## CuH3PO6·H2O (space group P212121)
ML-r2SCAN+rVV10 results
mean electron mass: 20.9 m_e

## C₈H₁₈S₂Te (space group C2/c, No. 15)
ML-r2SCAN+rVV10 results
mean electron mass: 1.88 m_e